{"formula": "magnesium silicon oxynitride glass (Si/(Mg+Si) = 0.43, N/(N+O) = 0.23)", "xc": "ML-hybrid DFT (HSE06)", "remark": "a learned potential made the glass", "predicted band gap including tail states [eV]": 4.17}
{"formula": "Al0.37Sc0.32Si0.31O1.65 glass", "xc": "ML-DFT (r2SCAN)", "remark": "a learned potential made the glass", "predicted band gap including tail states [eV]": 4.26}
{"formula": "amorphous tellurium titanium oxide (Ti/(Te+Ti) = 0.26)", "xc": "ML-hybrid DFT (HSE06)", "remark": "a learned potential made the glass", "predicted band gap including tail states [eV]": 3.36}
{"formula": "silicon yttrium oxynitride glass (Y/(Si+Y) = 0.25, N/(N+O) = 0.33)", "xc": "ML-hybrid DFT (HSE06)", "remark": "a learned potential made the glass", "predicted band gap including tail states [eV]": 4.57}